Machine-learning estimates, not calculations

| Crystal | Symmetry | Case | Method | Remark | +1/-1 level relative to the VBM [eV] |
|---|---|---|---|---|---|
| monoclinic HfO2 | P21/c | Ba on Hf's site next to I on O's site | surrogate HSE06 | shallow levels aren't counted | 1.93 |